Properties predicted by machine learning for real and hypothetical materials.

Calculations on SiMgBO<sub>x</sub>N<sub>y</sub> glass (Si:Mg:B = 57:39:4, O:N = 64:36) with ML-DFT-r2SCAN (remark: a learned potential made the glass) yield an ε(0) of 8.
With ML-DFT-r2SCAN, we obtain for monoclinic barium manganese sulfide BaMnS<sub>2</sub> (P2<sub>1</sub>/c) an electron effective mass of 1.3 m0.
Calculations on orthorhombic Sr<sub>2</sub>Cu<sub>4</sub>AgAu<sub>3</sub> intermetallic (Fdd2) with ML-DFT-HSE06 yield an estimated energy gap of 0.0 eV.
Calculations on monoclinic lead bismuth telluride Pb<sub>3</sub>Bi<sub>2</sub>Te<sub>6</sub> (C2/m) with ML-r2SCAN+rVV10 yield an electron effective mass of 0.18 m0.